None of the values below was calculated or measured; each is a machine-learned estimate of what the named method would yield. Some random noise has been added.

With exchange and correlation described by estimated DFT (r2SCAN), the relaxed work of separation (cost per unit area of detaching the film, with the impurity on the more favourable face) for rock salt-structured HfC(110) covered first with sulfur at 1/4 monolayer coverage and then with Al(111) (remark: not checked against measurements) is 2.20 J/m2.
As for the interface between Ag(001) and rutile-structured IrO₂(101) containing 0.33 ML of boron (remark: this method has passed no lab check, and failed one on pairs that react), the work of separation (relaxed separated slabs minus the joined interface, per unit area, with the impurity on its preferred side) with estimated r2SCAN+rVV10 comes out at 1.1 J/m2.
For the Sn(100)/W5Si3-structured Mo₅Si₃(101) boundary decorated with 1.9e14 atoms/cm² of fluorine (remark: not checked against measurements), the estimated DFT (r2SCAN) relaxed separation work (lower of the values for leaving the impurity on the film or on the substrate) is 1.35 J/m2.
Question: For the Li(110)/B-terminated aluminium diboride-structured TiB₂(0001) stack with 1.0e15 boron atoms per square centimetre between the layers (remark: this method has passed no lab check, and failed one on pairs that react), what is the separation energy per unit area (after relaxation, impurity kept on the side that minimizes the energy) in estimated r2SCAN+rVV10? Answer: 3.77 J/m2.
As for Sb(0001) in contact with B-terminated aluminium diboride-structured ZrB₂(0001) across an interface containing oxygen at a dose of 2.9e14 cm^-2 (remark: not checked against measurements), the work of separation with estimated DFT (r2SCAN) comes out at about 0.6 J/m2.
As for SiO₂(100) (rutile type) covered first with 10.8 atoms of sulfur per square nanometre and then with Zn(0001) (remark: this method failed a lab check: a work of adhesion's change between two substrates), the relaxed work of separation (cost per unit area of detaching the film, with the impurity on the more favourable face) with estimated r2SCAN+rVV10 comes out at about 0.5 J/m2.
With estimated DFT (r2SCAN), the relaxed work of separation (impurity left on the energetically preferred surface) for the Sb(0001)/MnP-structured NiSi(111) boundary decorated with a sheet density of 1.1e15 sulfur atoms per cm² (remark: not checked against measurements) is 0.1 J/m2.
Next is Mo(110) on rock salt-structured TiN(110) with hydrogen at 0.23 monolayer coverage between them (remark: not checked against measurements), where estimated DFT (r2SCAN) puts the interfacial work of separation at about 3.08 J/m2.
For the relaxed work of adhesion of Sr(001) bonded to Ti-terminated aluminium diboride-structured TiB₂(0001) with nitrogen at 11.7 atoms per nm² in between (remark: not checked against measurements), estimated DFT (r2SCAN) yields about 2.5 J/m2.
Estimated DFT (r2SCAN) interfacial work of separation (both surfaces relaxed, impurity retained by the one that binds it more strongly) for the Fe(110)/Zr-terminated aluminium diboride-structured ZrB₂(0001) boundary decorated with 13.5 atoms of fluorine per square nanometre (remark: not checked against measurements): 0.2 J/m2.
When a layer of Cu(111) on a substrate of rutile-structured RuO₂(100) with oxygen impurities at 3.6e14 cm⁻² sandwiched between them (remark: this method has passed no lab check, and failed one on pairs that react) is treated with estimated r2SCAN+rVV10, the impurity-modified work of separation is 2.0 J/m2.
Entry for the interface between K(110) and TaN-terminated TaN(101̄1) (tungsten carbide type) containing hydrogen at a coverage of 2.83 ML (remark: this method has passed no lab check, and failed one on pairs that react): estimated r2SCAN+rVV10 relaxed adhesion energy (work per area to split the interface, minimized over which surface keeps the impurity) = about 1.76 J/m2.
The estimated DFT (r2SCAN) functional places the work of adhesion (energy per area to part the interface into relaxed surfaces, leaving the impurity where the energy is lower) for Ti-terminated Mn5Si3-structured Ti₅Si₃(0001) coated with Ag(111), with 12.5 nitrogen atoms per square nanometre at the boundary (remark: not checked against measurements) at 0.8 J/m2.
Property: work of separation (relaxed separated slabs minus the joined interface, per unit area, with the impurity on its preferred side); system: In₂O₃(110) (bixbyite type) covered first with 8.3 atoms/nm² of chromium and then with RuAl(110) (remark: not checked against measurements); estimated DFT (r2SCAN) value: 2.5 J/m2.
Our estimated DFT (r2SCAN) estimate of the impurity-modified work of separation for Pt(001) on rutile-structured RuO₂(101) with an amount of phosphorus equivalent to 3/4 ML where the two meet (remark: not checked against measurements) is 1.8 J/m2.
